Estimates, from a fitted model

ML-estimated high-frequency dielectric constant
In$_{0.8}$Ga$_{0.2}$Sb = 15
Ir$_{0.603}$Cr$_{0.067}$S$_2$ = 11
V$_4$GeO$_8$ [Imm2] = 5.8
CeTeAsO = 11
Ga$_{0.41}$In$_{0.59}$P = 9
KAlS$_2$ = 3.6
Nd$_{1.88}$Ce$_{0.12}$MgO$_4$ = 4.2
SiN$_4$O$_{12}$ = 2.5
NaNbSiO$_5$ = 3.6
K$_2$O$_{0.8}$Se$_{0.2}$ = 2.9
Dy3Li3GaP5 = 9
Mg$_{0.88}$Fe$_{0.12}$O = 3.2
Rb$_3$PSe$_4$ = 3.8
CaBGaS$_4$ = 5.0
Eu0.75La0.25NbO4 = 4.5
Na$_{0.92}$Cs$_{0.08}$MnBi [P4/nmm] = 12
Ho$_2$CdI$_8$ = 4.5
Ba$_{0.95}$Ca$_{0.05}$O = 3.8
Rb$_4$Sr$_9$Al$_6$HgP$_{14}$ = 6.7
GdYbO3 = 4.0
Zn$_{0.85}$Sn$_{0.15}$Se = 6.7
Sr3Si2O7 [I4/mmm] = 3.3
Cs$_2$BC$_2$S$_2$N$_3$ = 2.9
TbGaO$_3$ = 3.9